Calculated results with some random noise added

4H-SiC, sulfur-on-carbon substitution adjacent to a sulfur-on-carbon substitution (SC–SC) by approximate DFT-HSE06 → E(3+/2+) - E_VBM 2.22 eV
baddeleyite-type HfO₂, interstitial hydrogen atom adjacent to a tungsten-on-hafnium substitution (Hᵢ–W_Hf) by approximate DFT-HSE06 → E_CBM - E(3+/2+) 2.62 eV
argutite (GeO₂), oxygen vacancy adjacent to a gallium-on-germanium substitution (VO–GaGe) by approximate DFT-HSE06 → association energy (EF = Ev + Eg/2, positive if bound) 1.41 eV
ordered Hf₀.₅Zr₀.₅O₂ (Pc), zirconium vacancy adjacent to a tantalum-on-hafnium substitution (VZr–TaHf), an ordered alloy by approximate DFT-HSE06 (remark: some electrons of Ta_Hf–v_Zr(-7) may be the host's own; Ta_Hf–v_Zr(-7) may not be converged; Ta_Hf–v_Zr can rearrange into a lower defect) → E(4-/7-) - E_VBM 5.55 eV